Estimated by a model fitted to DFT

surrogate HSE06 run on In0.5Ga0.5As, with In and Ga in alternate (001) planes (the real alloy is mostly random), Ti on Ga's site next to W on In's site finished: binding energy, neutral complex from neutral partners = -0.17 eV
ML-predicted HSE06 run on molybdenite (MoS2) (space group P63/mmc), substitutional Sr on the Mo site next to one H atom in an interstitial position (remark: shallow levels aren't counted) finished: ε(0/-1) above the valence band maximum = 0.3 eV
ML-estimated HSE06 run on monoclinic HfO2 (space group P21/c), P-on-Hf substitution in the first coordination shell of a single Cu interstitial finished: reaction energy gain for P_Hf(+1) + Cu_i(+1) → P_Hf–Cu_i(+2) = 0.74 eV
ML-r2SCAN run on In2O3 (space group Ia-3), interstitial H atom [-1], bixbyite finished: kinetic barrier to long-range diffusion = 1.36 eV
ML-predicted HSE06 run on 4H-SiC, single Br atom replacing C paired with B at a site normally held by C at nearest-neighbour distance (remark: shallow levels aren't counted) finished: thermodynamic charge transition level (+1/0) from the valence band = 2.27 eV
ML-predicted HSE06 run on zinc-blende GaAs, substitutional Zr on the Ga site immediately neighbouring substitutional Si on the Ga site (remark: shallow levels aren't counted) finished: distance of the +2/0 level below the conduction band = 0.02 eV
ML-predicted HSE06 run on alpha-quartz SiO2 (space group P3221), complex of a F_i interstitial and an O_i interstitial (remark: shallow levels aren't counted) finished: -1/-3 level relative to the VBM = 5.3 eV
surrogate HSE06 run on β-Ga2O3 (space group C2/m), missing O atom beside C at a Ga site finished: binding energy at E_F = the host's own trapped hole's level = 0.66 eV
ML-HSE06 run on zinc-blende InP, F_P-Y_In complex finished: energy lowering upon pairing, F_P(+2) + Y_In(0) → F_P–Y_In(+2) = 0.57 eV
ML-estimated HSE06 run on β-Si3N4, single As atom replacing N next to Zn on the Si sublattice finished: neutral binding energy = 3.26 eV
ML-predicted HSE06 run on monoclinic ZrO2, chlorine interstitial beside a tungsten atom occupying a zirconium site finished: binding energy at E_F = the host's own trapped hole's level = -0.48 eV
estimated HSE06 run on rutile SnO2 (space group P42/mnm), nearest-neighbour configuration of substitutional Mg on the Sn site and the La-on-Sn substitution finished: binding energy associated with La_Sn(0) + Mg_Sn(0) → La_Sn–Mg_Sn(0) = 1.61 eV
ML-predicted HSE06 run on wurtzite GaN, 1NN complex of In at a site normally held by Ga with the Y_Ga substitutional defect finished: binding energy (positive if they attract) (In_Ga(0) + Y_Ga(0) → In_Ga–Y_Ga(0)) = -0.05 eV
ML-estimated r2SCAN run on CdTe (space group F-43m), S interstitial, q = -2, zinc-blende finished: migration energy = 1.06 eV
ML-HSE06 run on theta-Al2O3 (space group C2/m), interstitial oxygen beside arsenic at an oxygen site (remark: shallow levels aren't counted) finished: position of the 0/-1 level above the VBM = 3.3 eV
surrogate HSE06 run on zircon-type HfSiO4, single Se atom replacing O in the first coordination shell of Mg substituting for Si (remark: shallow levels aren't counted) finished: thermodynamic +4/+2 level above the valence band = 0.86 eV
ML-predicted r2SCAN run on ZnSe (space group F-43m), vacancy-mediated La diffusion, zinc-blende, on Zn's site, paired with a vacancy of Zn, charge -1 finished: migration enthalpy = 1.8 eV
ML-r2SCAN run on wurtzite ZnO, Fe_Zn bound to a nearest-neighbour Zn vacancy in charge state +1 finished: migration barrier = 1.45 eV
ML-predicted HSE06 run on MgO (space group Fm-3m), nearest-neighbor pair of a Ge_Mg substitution and substitutional Cu on the Mg sublattice finished: complex binding energy, Cu_Mg(-1) + Ge_Mg(+2) → Cu_Mg–Ge_Mg(+1) = 1.23 eV
estimated HSE06 run on zinc-blende SiGe, one Zn atom in place of a host Si atom directly beside a single P atom replacing Ge, an ordered alloy finished: binding energy (positive if they attract) (Fermi level at the valence band's top) = 0.79 eV
ML-estimated HSE06 run on diamond-cubic Ge (space group Fd-3m), Ag_Ge-In_Ge pair finished: binding energy at E_F = the conduction band's bottom = 0.06 eV
ML-HSE06 run on silicon, 1NN complex of substitutional In on the Si site with a single Mn interstitial (remark: shallow levels aren't counted) finished: +1/0 level, VBM-referenced = 0.84 eV
ML-predicted HSE06 run on wurtzite BeO, substitutional carbon on the oxygen sublattice paired with niobium substituting for beryllium finished: binding energy with the Fermi level at the conduction band's bottom = -1.07 eV
ML-estimated r2SCAN run on tetragonal SrTiO3, Zn on interstitial sites in the +3 charge state finished: migration barrier = 1.35 eV